These calculated values have been blurred a little, so none is exact

monoclinic Ga2O3, C_O–Ti_Ga pair by approximate HSE06 => binding energy (positive if they attract) (between neutral defects) 0.65 eV
wurtzite GaN [P63mc], Al_Ga–Be_Ga pair by approximate HSE06 => binding energy (positive if they attract) (Fermi level at mid-gap) 0.23 eV
diamond cubic Si [Fd-3m], Bi on Si's site next to In on Si's site by approximate HSE06 => binding energy (positive if they attract) (Fermi level at the valence band's top) 0.32 eV